Machine-learning estimates, not calculations

Calculations on Al on Hf's site next to Sn on Hf's site in HfO2 [Pca21] with ML-HSE06 (remark: shallow levels aren't counted) yield a transition level above valence band (+1/0) of 0.61 eV.
Calculations on Bi on Si's site next to interstitial N in 3C-SiC [F-43m] with ML-estimated HSE06 yield a binding energy (positive if they attract) (Bi_Si(+1) + N_i(+1) → Bi_Si–N_i(+2)) of -0.71 eV.
Calculations on the Co_{i}-H_{i} complex in corundum (aluminium oxide) with estimated HSE06 yield a binding energy (positive if they attract) (Co_i(+1) + H_i(-1) → Co_i–H_i(0)) of 1.32 eV.